Estimates for ideal, clean interfaces

Crystal  Functional  Remark  Work of separation W_sep [J m⁻²]
LaPb3(110) on Re(0001)  surrogate r2SCAN+rVV10  -  2.29
PbSe(110) on cubic C(111)  surrogate r2SCAN+rVV10  -  1.74
TaAs2(10-1) on TaC(100)  surrogate r2SCAN+rVV10  -  1.09
HfGe2(010) on V3Si(100)  surrogate r2SCAN+rVV10  -  3.35
Bi2TeO6(010) on InS(100)  surrogate r2SCAN+rVV10  -  0.52
Pbam Pb3O4(100) on Pmc21 ScAlN2(110) [wurtzite (10-10)]  surrogate r2SCAN+rVV10  -  1.73
I4/mmm TiGa3(112) on Pnma YScO3(110)  surrogate r2SCAN+rVV10  this method failed a lab check: work of separation  1.57
Ta2AlC(0001) on TeO2(100)  surrogate r2SCAN+rVV10  this method failed a lab check: work of separation  4.85